Machine-learning estimates, not calculations

compound; method; remark; work of separation [J/m²]
tetragonal WSi2(001)/hexagonal InGaO3(10-12) junction; ML-predicted r²SCAN+rVV10; this method failed a lab check: work of separation; 2.4